# Properties predicted by machine learning for materials that may not exist

formula; space group; system; method; remark; result
BeMg7Ge16O40; P2, monoclinic; -; ML-DD-r2SCANH; -; predicted band gap 6.39 eV
MoHoSr2O6; P21/c, monoclinic; -; ML-r2SCANh; -; electronic permittivity 4.57
monolayer WSSe (S side down) on PtTe2; -; -; ML-r2SCAN+rVV10; -; unrelaxed work of separation 0.29 J/m²
In4GeSb2Te4Se6; Pbca, orthorhombic; -; ML-r2SCAN meta-GGA; -; predicted band gap 1.12 eV
glassy Ga-S-Te (33 at.% S and 28 at.% Te, balance Ga); -; -; ML-r2SCAN+rVV10; a learned potential made the glass; formation energy -0.47 eV/atom
Tl solute in Ag at 550 K; -; -; ML-r2SCAN meta-GGA; -; free energy of segregation to grain boundaries -0.25 eV
NaGeNbO5; Imm2, orthorhombic; -; ML-r2SCAN meta-GGA; -; bulk modulus 94 GPa
glassy niobium lanthanum zinc oxide (Nb0.61La0.24Zn0.15O2.035); -; -; ML-r2SCAN+rVV10; a learned potential made the glass; density 5.17 g/cm³
Mg18GeSe13S6; R-3, rhombohedral; -; ML-DD-r2SCANH with spin-orbit coupling; -; predicted band gap 2.97 eV
glassy Te-Se-Zr (37 at.% Se and 24 at.% Zr, balance Te); -; -; ML-r2SCAN+rVV10; a learned potential made the glass; Young's modulus 26.8 GPa
TiCu2O5; C2/c, monoclinic; -; ML-r2SCAN meta-GGA; -; mean electron effective mass 2.00 electron masses
In2PtBa2As3(20-21) surface; P-6m2, hexagonal; -; ML-r2SCAN+rVV10; -; surface energy 0.83 J/m²
Be3Ni4Pt(110) surface; P4/mmm, tetragonal; -; ML-r2SCAN meta-GGA; -; surface energy 2.39 J/m²
ordered Cu3Ta0.5Nb0.5Se4; F-43m, cubic; interstitial H atom; ML-r2SCAN with HSE06 band edges; further charges may be stable; transition level above valence band (0/-1) 1.46 eV
WNiRa2O6(100) surface; I4/m, tetragonal; -; ML-r2SCAN meta-GGA; -; ionization potential 5.13 eV
CoRhPt2; P4/mmm; (111) surface; ML-r2SCAN meta-GGA; -; work function 5.20 eV